Estimates for ideal, clean interfaces

formula & method & remark & ideal work of separation [J/m^2] \\
\hline
P63/m Ti3Se4(10-10) on Fm-3m Pb(100) & ML-predicted r²SCAN+rVV10 & - & 0.8 \\
Fd-3m La2Hf2O7(110) on Fm-3m CdF2(110) & ML-predicted r²SCAN+rVV10 & - & 1.3 \\
film of MgSiAs2(101) on NaBr(110) & ML-predicted r²SCAN+rVV10 & - & 0.4 \\
R-3m Bi(0001) on Pm-3m YAg(110) & ML-predicted r²SCAN+rVV10 & - & 1.4 \\
film of GaP(100) on BiOBr(001) & ML-predicted r²SCAN+rVV10 & - & 0.4 \\
film of Ir2P(110) on LaSn3(110) & ML-predicted r²SCAN+rVV10 & - & 2.5 \\
film of PbTe(100) on AgBr(100) & ML-predicted r²SCAN+rVV10 & - & 0.5 \\
film of Nb4O5(100) on RbSmSe2(10-14) & ML-predicted r²SCAN+rVV10 & this method failed a lab check: work of separation & 1.5 \\